Machine-learning estimates, not calculations

Compound	Method	Remark	Ideal work of separation (W<sub>sep</sub>) [J m-2]
hexagonal WC(10-10) deposited on hexagonal WS<sub>2</sub>(0001)	ML-predicted r2SCAN+rVV10	this method failed a lab check: work of separation	0.4
L10 NbIr(110) deposited on defect chalcopyrite ZnIn<sub>2</sub>Se<sub>4</sub>(001)	ML-predicted r2SCAN+rVV10	this method failed a lab check: work of separation	2.7